Machine-learning estimates, not calculations

ML-r2SCAN+rVV10 predicts that tetragonal Nb4O5 (100) on a tetragonal FeNi (101) substrate has a separation work of 3.2 J/m².